Surrogate-model predictions

When Pm-3m Pd3Sn(100) on P63/mmc Dy(10-10) is calculated with estimated r2SCAN+rVV10, the work of separation W_sep is 3.9 J/m^2.

We ran estimated r2SCAN+rVV10 on the FeCo(110) [Pm-3m]/PdS2(001) [Pbca] interface (remark: this method failed a lab check: work of separation) and found that its work of separation W_sep is 1.8 J/m^2.

We ran estimated r2SCAN+rVV10 on the FeAl3Si2(001) [Pbcn]/GaSb(100) [F-43m] interface (remark: this method failed a lab check: work of separation) and found that its work of separation W_sep is 2.1 J/m^2.

We ran estimated r2SCAN+rVV10 on Li(110) on MoO3(100) (molybdite structure) (remark: this method failed a lab check: a work of adhesion's change between two substrates) and found that its work of separation W_sep is 4.1 J/m^2.

We ran estimated r2SCAN+rVV10 on the ZrH2(112) [I4/mmm]/LiCoO2(0001) [R-3m] interface (remark: this method failed a lab check: work of separation) and found that its work of separation W_sep is 2.3 J/m^2.

When P4/mmm FePt(100) on Fd-3m Bi2Ir2O7(111) is calculated with estimated r2SCAN+rVV10, the work of separation W_sep is 2.9 J/m^2.

When the V3Sb(111) [Pm-3n]/NiTe2(0001) [P-3m1] interface is calculated with estimated r2SCAN+rVV10, the work of separation W_sep is 2.7 J/m^2.

When the Hf5Si3(0001) [P63/mcm]/WN(10-12) [P-6m2] interface is calculated with estimated r2SCAN+rVV10, the work of separation W_sep is 4.3 J/m^2.